Within ML-r2SCAN+rVV10 with HSE06 band edges, monolayer Bi2Te3 on W(110) (remark: this method failed a lab check) is found to have a ΦBn of -0.61 eV.

monolayer GaTe on Nb(100) was studied in ML-r2SCAN+rVV10 with HSE06 band edges (remark: this method failed a lab check), where its ΦBn equals 1.19 eV.

Within ML-r2SCAN+rVV10 with HSE06 band edges, HfS2 monolayer in contact with Pt3Sn(111) (remark: this method failed a lab check) is found to have a ΦBn of 0.44 eV.

MoTe2 monolayer in contact with Pt(110) was studied in ML-r2SCAN+rVV10 with HSE06 band edges (remark: this method failed a lab check), where its ΦBn equals 0.81 eV.

Within ML-r2SCAN+rVV10 with HSE06 band edges, SnS monolayer in contact with Ru(0001) (remark: this method failed a lab check) is found to have a ΦBn of 0.82 eV.

MoSe2 monolayer in contact with Mo(111) was studied in ML-r2SCAN+rVV10 with HSE06 band edges (remark: this method failed a lab check), where its ΦBn equals 0.74 eV.

Within ML-r2SCAN+rVV10 with HSE06 band edges, α-In2Se3 monolayer (octahedral In down) in contact with NiSi2(111) (remark: this method failed a lab check) is found to have a ΦBn of -0.44 eV.

Within ML-r2SCAN+rVV10 with HSE06 band edges, WSe2 monolayer in contact with Hf(0001) (remark: this method failed a lab check) is found to have a ΦBn of 0.71 eV.

Within ML-r2SCAN+rVV10 with HSE06 band edges, GeS monolayer in contact with TaSe2 (remark: this method failed a lab check) is found to have a ΦBn of 2.13 eV.

Within ML-r2SCAN+rVV10 with HSE06 band edges, α-In2Se3 monolayer (octahedral In down) in contact with Au(110) (remark: this method failed a lab check) is found to have a ΦBn of -0.49 eV.

Within ML-r2SCAN+rVV10 with HSE06 band edges, monolayer arsenene on V(110) (remark: this method failed a lab check) is found to have a ΦBn of 0.92 eV.

GaTe monolayer in contact with Rh(111) was studied in ML-r2SCAN+rVV10 with HSE06 band edges (remark: this method failed a lab check), where its ΦBn equals 0.87 eV.

Within ML-r2SCAN+rVV10 with HSE06 band edges, h-BN monolayer in contact with HfSiS (remark: this method failed a lab check) is found to have a ΦBn of 3.63 eV.

GaTe monolayer in contact with TaSe2 was studied in ML-r2SCAN+rVV10 with HSE06 band edges (remark: this method failed a lab check), where its ΦBn equals 1.66 eV.

MoS2 monolayer in contact with Ti(10-11) was studied in ML-r2SCAN+rVV10 with HSE06 band edges (remark: this method failed a lab check), where its ΦBn equals 1.01 eV.

PbI2 monolayer in contact with Ag(100) was studied in ML-r2SCAN+rVV10 with HSE06 band edges (remark: this method failed a lab check), where its ΦBn equals -0.25 eV.

monolayer PtTe2 on AuAl2(111) was studied in ML-r2SCAN+rVV10 with HSE06 band edges (remark: this method failed a lab check), where its ΦBn equals 0.79 eV.

Within ML-r2SCAN+rVV10 with HSE06 band edges, InSe monolayer in contact with Ru(11-20) (remark: this method failed a lab check) is found to have a ΦBn of 1.03 eV.

Within ML-r2SCAN+rVV10 with HSE06 band edges, antimonene monolayer in contact with Au(111) (remark: this method failed a lab check) is found to have a ΦBn of 0.76 eV.

Within ML-r2SCAN+rVV10 with HSE06 band edges, α-In2Se3 monolayer (tetrahedral In down) in contact with TiS2 (remark: this method failed a lab check) is found to have a ΦBn of 1.35 eV.

monolayer ZrNCl on HfTe2 was studied in ML-r2SCAN+rVV10 with HSE06 band edges (remark: this method failed a lab check), where its ΦBn equals 0.32 eV.

Within ML-r2SCAN+rVV10 with HSE06 band edges, monolayer SnS2 on 1T-TaSe2 (remark: this method failed a lab check) is found to have a ΦBn of 0.28 eV.

Within ML-r2SCAN+rVV10 with HSE06 band edges, monolayer α-In2Se3 (octahedral In down) on Pb(111) (remark: this method failed a lab check) is found to have a ΦBn of -0.53 eV.

PbI2 monolayer in contact with ZrSiS was studied in ML-r2SCAN+rVV10 with HSE06 band edges (remark: this method failed a lab check), where its ΦBn equals 0.59 eV.